A fitted model's guesses for materials that may not exist (not first-principles results)

ML-HSE06 hybrid DFT run on PuAs4O12 in Pbcn, no. 60 finished: estimated bandgap energy = 3.34 eV
ML-PBE0 run on TbCs2F5 in Cmcm, no. 63 (remark: 4f levels left out) finished: estimated bandgap energy = 8.74 eV